Estimated by a model fitted to DFT

{"compound": "cubic CsAu(110) on a tetragonal LaCuOSe(102) substrate", "method": "estimated r2SCAN+rVV10", "separation work [J/m2]": 0.65}
{"compound": "Al(111)/SrHfO3(001) stack", "method": "estimated r2SCAN+rVV10", "remark": "this method failed a lab check: a work of adhesion's change between two substrates", "ideal work of separation (W_sep) [J/m2]": 1.2}
{"compound": "Pm-3m LaSn3(111) on P63/mmc K3P(10-10)", "method": "estimated r2SCAN+rVV10", "remark": "this method failed a lab check: work of separation", "separation work [J/m2]": 0.6}
{"compound": "tetragonal Ta2B(101) on a tetragonal WB(001) substrate", "method": "estimated r2SCAN+rVV10", "separation work [J/m2]": 4.91}
{"compound": "P-3m1 Zr5Te6(10-11) on Fm-3m SnF3(100)", "method": "estimated r2SCAN+rVV10", "remark": "this method failed a lab check: work of separation", "separation work [J/m2]": 0.51}
{"compound": "cubic BaSe(100) on a hexagonal InGaO3(10-12) substrate", "method": "estimated r2SCAN+rVV10", "separation work [J/m2]": 0.74}
{"compound": "cubic Nb3Ge(111) on a rhombohedral RbLaS2(0001) substrate", "method": "estimated r2SCAN+rVV10", "remark": "this method failed a lab check: work of separation", "separation work [J/m2]": 0.29}
{"compound": "hexagonal SrAgP(0001) on a cubic CaF2(111) substrate", "method": "estimated r2SCAN+rVV10", "separation work [J/m2]": 0.55}